Machine-learning estimates, not calculations

Task: estimate the surrogate r²SCAN+rVV10 result for Fm-3m ScB12(111) on P63/mmc Na3As(10-10) (remark: this method failed a lab check: work of separation).
Answer: work of separation (WoS) 1.25 J m-2

Task: estimate the surrogate r²SCAN+rVV10 result for R-3m Ba3Nb2O8(01-12) on Pnma CuSbS2(001).
Answer: work of separation (WoS) 0.67 J m-2

Q: What does surrogate r²SCAN+rVV10 give for BaMg2As2(0001) (P-3m1)/LaCuOS(101) (P4/nmm)?
A: The work of separation (WoS) is 1.26 J m-2.

Task: estimate the surrogate r²SCAN+rVV10 result for TiIr3(110) (Pm-3m)/AlInN2(100) (Pmc21) [wurtzite (11-20)] (remark: this method failed a lab check: work of separation).
Answer: work of separation (WoS) 2.7 J m-2